formula & space group & functional & electron polaron mass [m_e] \\
\hline
Na₂GeWO₆ & P-31c & ML-r2SCAN & 2.82 \\
PbSr₂O₄ & Pnma & ML-r2SCAN & 0.70 \\
Tb₂O₂Se & I4/mmm & ML-r2SCAN & 2.76 \\
ZrTe2S & P21/m & ML-r²SCAN+rVV10 and r²SCAN & 0.47 \\
InNa₃Si₃As₈ & Cm & ML-r²SCAN+rVV10 and r²SCAN & 0.43 \\
Ti₄Li₂O₉ & P-3c1 & ML-r2SCAN & 9.8 \\
Cd3MgSe4 & P-43m & ML-r²SCAN+rVV10 and r²SCAN & 0.145 \\
TlLi₃Cl₆ & C2/m & ML-r2SCAN & 2.39 \\
KB3CN2 & Cmcm & ML-r2SCAN & 0.71 \\
Al6Sn2Se9S4 & Cc & ML-r²SCAN+rVV10 and r²SCAN & 0.42 \\
ordered Si₀.₁Sn₀.₉O₂ & C2/m & ML-r2SCAN & 0.310 \\
RbLi3Sb4S4 & P21 & ML-r²SCAN+rVV10 and r²SCAN & 0.61 \\
CrAg₃Te₄ & P-43m & ML-r²SCAN+rVV10 and r²SCAN & 1.14 \\
ordered Al₀.₂₅In₀.₇₅P₂AuS₆ & C2 & ML-r²SCAN+rVV10 and r²SCAN & 0.58 \\
CsHoTe₂ & P-42₁m & ML-r²SCAN+rVV10 and r²SCAN & 0.64 \\
Cu₂V₁₂MnSi₄Se₂₈ & I-42m & ML-r²SCAN+rVV10 and r²SCAN & 0.87 \\
ScMg₃N₃ & P6₃/mmc & ML-r2SCAN & 0.65 \\
Sn₂MgBaSe₃S₃ & P2₁2₁2₁ & ML-r²SCAN+rVV10 and r²SCAN & 0.43 \\
Cu₂VO₄ & I4₁/a & ML-r2SCAN & 3.06 \\
Ca6InAl(BO3)6 & R-3 & ML-r2SCAN & 1.11 \\
ZrPr₂S₅ & Cmc2₁ & ML-r2SCAN & 1.15 \\
Al₂ZnGeP₄ & I-42m & ML-r2SCAN & 0.400 \\
Sr₂Sb₂O₂Se₃ & C2/m & ML-r2SCAN & 0.45 \\
PaYTe₄ & R-3m & ML-r2SCAN & 3.32 \\
HgTcO4 & I41/a & ML-r2SCAN & 2.76 \\
Sc₂BaS₄ & I4mm & ML-r²SCAN+rVV10 and r²SCAN & 0.90 \\
C₁₄H₁₄CdO₈ & P-1 & ML-r2SCAN & 8.3 \\
MgF₂ & P4₂/mnm & ML-r2SCAN & 1.19 \\
ZnF₂ & R3 & ML-r2SCAN & 1.03 \\
Sr₂GaO₄H & P2₁ & ML-r2SCAN & 0.73 \\
CdHgS2 & I4/m & ML-r2SCAN & 0.224 \\